Estimated by a model fitted to DFT

At the ML-predicted HSE06 level, the I_N-In_Al complex in wurtzite AlN (P63mc) shows a binding energy in the neutral charge state of 0.34 eV.
At the ML-HSE06 level, phosphorus in place of one silicon atom next to the silicon vacancy in 3C-SiC (F-43m) shows a binding energy of the neutral pair of 1.54 eV.
At the ML-estimated HSE06 level, Bi occupying one Ge site as a nearest neighbour of Au occupying one Ge site in germanium shows a pair binding energy (Au_Ge(-2) + Bi_Ge(+1) + e⁻ → Au_Ge–Bi_Ge(-2)) of 0.87 eV.
At the ML-predicted HSE06 level, Zr at a site normally held by Al immediately neighbouring Mn at an interstitial site in α-Al2O3 shows a E_B (neutral) of 1.24 eV.